Q: What does ML-r²SCAN+rVV10 give for P63/mmc Ru (0001) on top of F-43m NbRuSb (110) (remark: this method failed a lab check)?
A: The work of separation is 4.33 J/m².

Task: estimate the ML-r²SCAN result for columbite MgNb2O6 (temperature: 300).
Answer: mean lattice thermal conductivity with one isotope of each element at 300 K by the Boltzmann equation in r2SCAN 6.1 W/(m K)

Task: estimate the ML-r²SCAN+rVV10 result for CuPd(110) on KBr(001) (rock salt structure) (remark: this method failed a lab check).
Answer: work of separation 0.58 J/m²

Q: What does ML-r²SCAN+rVV10 give for MgAu2S2 (Pna21) (temperature: 300 K)?
A: The isotopically pure lattice thermal conductivity is 1.58 W/(m K).

Task: estimate the ML-r²SCAN+rVV10 result for a MgAl2S4(0001) slab (P-3m1).
Answer: ionization energy 5.50 eV

Q: What does ML-r²SCAN give for a neutral C vacancy in BeB2C2 (P-421m) (C-rich)?
A: The formation energy is 3.14 eV.

Task: estimate the ML-HSE result for the point defect Sb_Br in Nb3SBr7 (P3m1) (remark: further charges may be stable).
Answer: transition level above valence band (0/-1) 1.13 eV

Task: estimate the ML-r²SCAN with HSE06 band edges result for the interface between AuIn2 and β-Ga2O3 (001) (remark: this method failed a lab check).
Answer: electron barrier 0.86 eV

Task: estimate the ML-r²SCAN with HSE06 band edges result for the point defect S_P in Zn2SnSiP4 (I-4) (remark: further charges may be stable).
Answer: transition level above valence band (0/-1) 1.70 eV

Task: estimate the ML-r²SCAN+rVV10 with HSE06 band edges result for Fm-3m Pb (110) on top of Pm-3m BaSnO3 (100) (remark: this method failed a lab check).
Answer: electron barrier -0.28 eV

Task: estimate the ML-r²SCAN+rVV10 result for C8H20Cl4MoO2 (P21/c).
Answer: mean electron effective mass 20.4 m_e

Task: estimate the ML-r²SCAN+rVV10 result for Ba6Bi4O (P4/mnc).
Answer: estimated band gap 0.00 eV

Q: What does ML-r²SCAN+rVV10 with HSE06 band edges give for the point defect Ni_Ge in Sr2GeSe4 (Ama2) (remark: further charges may be stable)?
A: The transition level above valence band (0/-1) is 1.00 eV.

Task: estimate the ML-r²SCAN result for BaTcO3 (R-3m).
Answer: estimated band gap 1.53 eV

Q: What does ML-r²SCAN give for crystalline HfZrN2 on amorphous ZrO2 with 4.5 O/nm² between them (remark: a learned potential made the glass; this method failed a lab check)?
A: The effective work function is 3.79 eV.

Task: estimate the ML-r²SCAN result for BaCa2MgSi2O8 (P-3m1) (remark: without LO-TO splitting).
Answer: highest zone-center phonon frequency 1019 cm-1